Machine-learning estimates, not calculations

compound; symmetry; case; method; migration barrier [eV]
polar orthorhombic HfO2; -; Ru_i migration, q=+2; ML-estimated HSE06 hybrid DFT; 3.24
rock-salt TiC; -; F_i migration; ML-r2SCAN meta-GGA; 1.77
AlAs; F-43m; Ar migration by the interstitial mechanism, zinc-blende, charge 0; ML-r2SCAN meta-GGA; 1.18
bixbyite Y2O3; -; diffusion of the S_O-V_O complex, q=-2; ML-r2SCAN meta-GGA; 3.16
LiTaO3; R3c; Co migration by the interstitial mechanism, rhombohedral, charge 0; estimated r2SCAN meta-GGA; 0.71
diamond-cubic Ge; -; diffusion of the Sn_Ge-V_Ge complex, q=+2; surrogate r2SCAN meta-GGA; 1.31
zinc-blende GaP; -; diffusion of the Ba_Ga-V_Ga complex, q=-4; estimated r2SCAN meta-GGA; 2.49
zinc-blende InP; -; Mn_i migration, q=+3; ML-r2SCAN meta-GGA; 1.13
zinc-blende BN; -; Cu_i migration, q=0; estimated HSE06 hybrid DFT; 0.85
GeO2; P3121; P migration by the interstitial mechanism, α-quartz, charge +1; ML-predicted HSE06 hybrid DFT; 1.32
fluorite-type NiSi2; -; diffusion of the N_Ni-V_Ni complex; ML-predicted r2SCAN meta-GGA; 2.96
zinc-blende CdTe; -; He_i migration, q=+2; ML-predicted r2SCAN meta-GGA; 0.64
4H-SiC; -; W_i migration, q=+4; ML-predicted r2SCAN meta-GGA; 2.3
ZrO2; P42/nmc; Sb migration by the vacancy mechanism, tetragonal, on Zr's site, paired with a vacancy of Zr, charge -3; estimated r2SCAN meta-GGA; 3.13
wurtzite BeO; -; diffusion of the Te_O-V_O complex, q=-2; ML-predicted HSE06 hybrid DFT; 5.66
wurtzite ZnO; -; interstitial vanadium diffusion, q=+4; surrogate r2SCAN meta-GGA; 1.34
corundum Al2O3; -; W_i migration, q=+6; ML-estimated HSE06 hybrid DFT; 4.9